A fitted model's guesses for possibly hypothetical materials:

Compound	Space group	Method	Mean longitudinal polar phonon [meV]
tetragonal Y2O2Te (yttrium oxytelluride)	I4/mmm	ML-r2SCAN	35.3
monoclinic Dy4YEr3Se12	P2_1/m	ML-r2SCAN+rVV10 and r2SCAN	24.3
YVO4	Pbcn	ML-r2SCAN	63.1
cubic Cs2AgTbBr6	Fm-3m	ML-r2SCAN+rVV10 and r2SCAN	15.3
Ca3Pa4Be3S16	R-3m	ML-r2SCAN	38.1
orthorhombic SmRhO3	Pnma	ML-r2SCAN	46.0
tetragonal CuHg2AlSe4	I-4	ML-r2SCAN	14.8
tetragonal Mg2ZnIn2S6	I-4m2	ML-r2SCAN	38.1